At the ML-r²SCAN level, the Cr–Mn exchange defect in trigonal Cr2MnSe4 [P3] (charge: 0) shows an E_f (close antisite pair) of 0.37 eV.
According to ML-HSE06, monoclinic Hf3H12Li2N6O7S [C2/c] has an estimated band gap Eg of 5.42 eV.